| Compound | Space group | Functional | Hydrostatic bulk modulus [GPa] |
|---|---|---|---|
| ScCrFeSi2 | I-4m2 | ML-DFT (r2SCAN) | 128 |
| Ni2VSe4 | P31m | ML-DFT (r2SCAN) | 46 |
| AgNiF | Cmc21, #36 | ML-DFT (r2SCAN) | 80 |
| Sc4Pd3Ga | P4/mmm | ML-DFT (r2SCAN) | 110 |